Estimates, from a fitted model

ML-estimated indentation hardness [gigapascals]
AlLa3S6: 3.48
Pd25In21: 3.61
Sc2SiIr4Pd2: 8.7
Cu2ZnSnS0.48Se3.52 [I-4]: 2.54
Yb2RuAl3: 4.82
Ca3CrP4Se9S: 1.86
AlBAu: 8.0
SnZr3Si2: 8.8
Ti0.5W0.5C: 29.5
Y0.98Pr0.02Se: 2.52
KZr: 0.62
Zn9.261Fe1.029Co2.66: 3.76
Zr1.3Ti0.7O4: 9.2
CCr2Mn: 10.6
Tm3Ga5O12: 13.9
CuCr: 3.54
InAs0.58P0.42: 4.15
CuFe3NdBaS7: 2.88
BaSbS2F: 1.14
ZrHo3O: 3.14
K24Si136: 6.3
Eu2Ca3Se6: 2.17
Ga2Fe3Si3: 7.8
Ge5FeMo2C: 6.3